# A fitted model's guesses for real and hypothetical materials

[ML-r2SCAN+rVV10] non-crystalline tin-nitrogen-hydrogen (69 at.% Sn, 16 at.% N and 15 at.% H, density 2.447 g/cm³) (remark: a learned potential made the glass): formation energy per atom (E_form) = 0.18 eV/atom
[ML-r2SCAN+rVV10] non-crystalline Sn₁₅.₁Mg₉.₈Hf₆.₄Al₆.₄O₆₂.₃ (remark: a learned potential made the glass): formation energy per atom (E_form) = -2.60 eV/atom
[ML-r2SCAN+rVV10] non-crystalline Bi₂₉.₃Al₈.₃Ge₂O₆₀.₄ (remark: a learned potential made the glass): formation energy per atom (E_form) = -1.71 eV/atom
[ML-r2SCAN+rVV10] non-crystalline Sn₁₇.₇Zn₁₀.₉Zr₄.₉In₄.₁O₆₂.₃ (remark: a learned potential made the glass): formation energy per atom (E_form) = -1.99 eV/atom
[ML-r2SCAN+rVV10] non-crystalline SiB₅.₃₃₃C₂₃.₃₃₃N₃.₆₆₇ (density 2.781 g/cm³) (remark: a learned potential made the glass): formation energy per atom (E_form) = 0.31 eV/atom
[ML-r2SCAN+rVV10] non-crystalline indium-antimony-sulfur (65 at.% In, 7 at.% Sb and 28 at.% S) (remark: a learned potential made the glass): formation energy per atom (E_form) = -0.26 eV/atom
[ML-r2SCAN+rVV10] amorphous As11Ge13Se63Te13 (remark: a learned potential made the glass): formation energy per atom (E_form) = -0.06 eV/atom
[ML-r2SCAN+rVV10] amorphous Ti57Lu34B9 oxynitride with 50% N (remark: a learned potential made the glass): formation energy per atom (E_form) = -2.49 eV/atom